Please note that all values here are machine-learned estimates of the indicated method's results, not actual calculations or measurements. Some random noise has been added.

Checked the estimated DFT (r2SCAN) relaxed adhesion energy (work per area to split the interface, minimized over which surface keeps the impurity) for the Pt(001)/rock salt-structured KCl(110) stack with 13.8 atoms of O per square nanometre between the layers (remark: not checked against measurements) and got 0.0 J m-2.
Entry for the Nb(110)/HfO2(210) (polar orthorhombic hafnia type) interface after the addition of Cl at a coverage of 0.60 ML (remark: not checked against measurements): estimated DFT (r2SCAN) relaxed work of separation (impurity left on the energetically preferred surface) = 0.3 J m-2.
With exchange and correlation described by estimated r²SCAN+rVV10, the work of separation (relaxed separated slabs minus the joined interface, per unit area, with the impurity on its preferred side) for the TiN(001)/rhombohedral perovskite-structured LaAlO3(11-20) junction incorporating 11.1 H atoms per square nanometre (remark: this method failed a lab check: a work of adhesion's change between two substrates) is 0.24 J m-2.
Next is the Ru(0001)/rhombohedral perovskite-structured LaAlO3(10-14) boundary decorated with H at an areal density of 7.4 nm^-2 (remark: this method failed a lab check: a work of adhesion's change between two substrates), where estimated r²SCAN+rVV10 puts the work of separation (relaxed separated slabs minus the joined interface, per unit area, with the impurity on its preferred side) at 1.30 J m-2.
In the case of Ag(111) on SiO2(101) (α-cristobalite type) with an amount of H equivalent to 0.50 ML trapped beneath the film (remark: this method failed a lab check: a work of adhesion's change between two substrates), the relaxed work of separation (impurity left on the energetically preferred surface) from estimated r²SCAN+rVV10 is 0.39 J m-2.
Next is the W(110)-on-Ta-terminated TaN(10-12) (tungsten carbide type) interface carrying N at 2.3 atoms per nm² (remark: not checked against measurements), where estimated DFT (r2SCAN) puts the work of separation (relaxed separated slabs minus the joined interface, per unit area, with the impurity on its preferred side) at 4.37 J m-2.
System: Os(0001) in contact with B-terminated aluminium diboride-structured NbB2(0001) across an interface containing 0.44 ML of O (remark: this method has passed no lab check, and failed one on pairs that react); functional: estimated r²SCAN+rVV10; interfacial work of separation: 1.2 J m-2.
[estimated DFT (r2SCAN)] The work of adhesion (energy per area to part the interface into relaxed surfaces, leaving the impurity where the energy is lower) for La(111) in contact with B-terminated aluminium diboride-structured ZrB2(0001) across an interface containing S at an areal density of 3.8 nm^-2 (remark: not checked against measurements) is 3.71 J m-2.
Estimated interfacial work of separation (both surfaces relaxed, impurity retained by the one that binds it more strongly) for Cr(110) on ZrO2(111) (baddeleyite type) with 12.1 atoms of B per square nanometre where the two meet (remark: this method failed a lab check: a work of adhesion's change between two substrates) (estimated r²SCAN+rVV10): about 1.41 J m-2.
With estimated r²SCAN+rVV10, the relaxed film-substrate work of separation for the CuZn(110)/molybdenum disilicide-structured WSi2(001) interface with O impurities at 1.1e15 cm⁻² (remark: this method has passed no lab check, and failed one on pairs that react) is 1.42 J m-2.
According to estimated DFT (r2SCAN), the work of separation for the Rh(001)/anti-rutile-structured Ti2N(111) stack with 14.0 C atoms per square nanometre between the layers (remark: not checked against measurements) equals about 2.87 J m-2.
Estimated r²SCAN+rVV10 predicts the relaxed adhesion energy (work per area to split the interface, minimized over which surface keeps the impurity) for the Mo(110)/TaN(001) (rock salt type) interface after the addition of 2.1 atoms/nm² of H (remark: this method has passed no lab check, and failed one on pairs that react) to be about 3.40 J m-2.
Question: For Ag(001) in contact with W-terminated tungsten carbide-structured WC(0001) across an interface containing an amount of N equivalent to 0.55 ML (remark: not checked against measurements), what is the interfacial work of separation (both surfaces relaxed, impurity retained by the one that binds it more strongly) in estimated DFT (r2SCAN)? Answer: about 1.5 J m-2.
The estimated r²SCAN+rVV10 value of the work of separation for an interface holding 11.7 C atoms per square nanometre between Cu(111) and orthorhombic perovskite-structured LaGaO3(100) (remark: this method failed a lab check: a work of adhesion's change between two substrates) is 1.0 J m-2.
